ML-HSE gives Ca3CdO4 (space group Cmmm, no. 65) an ion-clamped dielectric constant of 3.67.
ML-r²SCAN predicts that Ni4Cu2Zn(2 0 1) (space group C2/m, no. 12) has a surface energy σ of 1.91 J/m².
ML-r²SCAN predicts that the amorphous Al2O3–crystalline Ti3Os interface (remark: a learned potential made the glass) has an unrelaxed interfacial separation energy per unit area of 4.05 J/m².
ML-r2SCAN+rVV10 with HSE06 band edges gives hexagonal MoS2(0001) grown on AlInAs2(001) [zincblende (100)] a valence band discontinuity ΔEv (positive if higher in MoS2) of -0.81 eV.